Every entry in this file is a machine-learned estimate of what the listed functional would return, not a calculated or measured result. Some random noise has been added.

Within ML-predicted HSE06, the incremental interstitial binding energy for one Ta atom in an interstitial position bound to a vacancy with two Zn on neighbouring lattice sites in diamond cubic silicon (Fd-3m, #227) (remark: all defects neutral) comes to 2.6 eV.
With ML-predicted HSE06, the pairing energy (energy cost of separating the pair) for neutral pair from neutral constituents for a complex of interstitial Co and interstitial Li in elemental silicon is 1.1 eV.
Here the binding energy (positive if they attract) (between neutral defects) for a vacancy of Ge next to Fe on Si's site in zinc-blende SiGe (F-43m, an ordered alloy) is given by ML-predicted HSE06 as 1.90 eV.
Turning to Y_{Ge}-Pt_{i} in α-germanium, the ML-predicted HSE06 pairing energy (positive = bound) for neutral defects amounts to 3.0 eV.
With the ML-predicted HSE06 functional, the binding energy of the complex (neutral defects, energy released on pairing) for a complex of hydrogen at an interstitial site and antimony replacing silicon in zinc blende SiGe (ordered mixed crystal) works out to 0.47 eV.
In the case of a vacancy decorated with one Al and one Te on adjacent substitutional sites in diamond cubic Si (Fd-3m), the total neutral-cluster binding energy from ML-predicted HSE06 is about 4.4 eV.
Q: What is the ML-predicted HSE06 total binding energy (energy released on assembling the neutral cluster from isolated neutral defects) for a single InBi3V defect in diamond-cubic germanium? A: 5.4 eV.
The interstitial-to-cluster binding energy that ML-predicted HSE06 assigns to one N atom in an interstitial position attached to a complex of one vacancy and one B on adjoining lattice sites in diamond-cubic Ge (Fd-3m) (remark: all defects neutral) is 3.3 eV.
The ML-predicted HSE06 functional places the overall cluster binding energy (all species neutral, positive when more stable than the fully separated parts) for a vacant site bordered by two S and one Te in substitutional positions in diamond-cubic Ge (Fd-3m) at about 6.6 eV.
The complex binding energy (neutral pair from neutral constituents, positive if bound) for the (W$_\text{Ge}$–Cl$_\text{Ge}$) defect complex in germanium, according to ML-predicted HSE06, is about 1.6 eV.
